Surrogate-model predictions

According to ML-DFT-HSE06, the palladium–aluminum complex (Pd_Si–Al_Si) in 4H-carborundum (space group P63mc, hexagonal) (remark: shallow levels aren't counted) has a transition level above valence band (-1/-2) of 1.59 eV.

According to estimated DFT-HSE06, Sr on Zr's site next to interstitial K in monoclinic ZrO2 (space group P21/c) (remark: shallow levels aren't counted) has a transition level above valence band (+1/-1) of 1.17 eV.

At the ML-estimated DFT-HSE06 level, the hydrogen–tantalum complex (H_i–Ta_Al) in wurtzite aluminium nitride (remark: shallow levels aren't counted) shows a transition level above valence band (0/-1) of 5.01 eV.

At the ML-estimated DFT-HSE06 level, La on Ga's site next to a vacancy of As in zinc-blende GaAs (space group F-43m) (remark: shallow levels aren't counted) shows a transition level above valence band (+1/-1) of 0.77 eV.

According to estimated DFT-HSE06, the manganese–lithium complex (Mn_i–Li_i) in diamond cubic elemental silicon (space group Fd-3m, cubic) (remark: shallow levels aren't counted) has a transition level above valence band (+2/+1) of 0.62 eV.

At the ML-predicted DFT-HSE06 level, As on Si's site next to interstitial Na in α-quartz SiO2 (space group P3221) (remark: shallow levels aren't counted) shows a transition level above valence band (+1/0) of 3 eV.

According to ML-DFT-HSE06, the sodium–boron complex (Na_i–B_Sc) in cubic scandium sesquioxide (remark: shallow levels aren't counted) has a transition level above valence band (-1/-2) of 5.65 eV.

According to estimated DFT-HSE06, Sr on B's site next to interstitial K in cubic BAs (space group F-43m) (remark: shallow levels aren't counted) has a transition level above valence band (+2/+1) of 0.11 eV.

According to surrogate DFT-HSE06, the zinc–zinc complex (Zn_i–Zn_i) in zincite (zinc monoxide) (remark: shallow levels aren't counted) has a transition level above valence band (+4/+2) of 1.99 eV.

At the estimated DFT-HSE06 level, the vacancy–sulfur complex (V_In–S_O) in c-diindium trioxide (remark: shallow levels aren't counted) shows a transition level above valence band (+2/+1) of 1.9 eV.

At the ML-DFT-HSE06 level, the zinc–titanium complex (Zn_Mo–Ti_Mo) in 2H-moly disulfide (space group P63/mmc, hexagonal) (remark: shallow levels aren't counted) shows a transition level above valence band (0/-1) of 0.05 eV.

At the ML-predicted DFT-HSE06 level, P on Zr's site next to Ti on Zr's site in HfZrO4 (space group Pc) (an ordered alloy) (remark: shallow levels aren't counted) shows a transition level above valence band (-4/-5) of 5.48 eV.